Formula, Theory, Interface energy [J/m²]
HfSn on H-terminated diamond(001), ML-r2SCAN, 1.12
TaIr₃ contact to InAlAs₂(110), ML-r2SCAN, 1.27
TiSb2 on Ga2AsP(001), ML-r2SCAN, 0.89
TaSn₂ contact to O-terminated diamond(110), ML-r2SCAN, -1.30
ZrOs contact to SiGe(110), ML-r2SCAN, 0.66
Pd5In3 on ZnS(110), ML-r2SCAN, 1.10
GdSi2 on AlGaN2(0001), ML-r2SCAN, 0.49
Hf₅Si₃ contact to InP(110), ML-r2SCAN, 0.23
NbAl₃ contact to Ga₂AsSb(110), ML-r2SCAN, 1.28
Sc₅Si₃ contact to AlAs(001), ML-r2SCAN, -0.02
YPd₃ contact to InGaP₂(110), ML-r2SCAN, 0.07
Nb3Te on c-BN(001), ML-r2SCAN, 3.52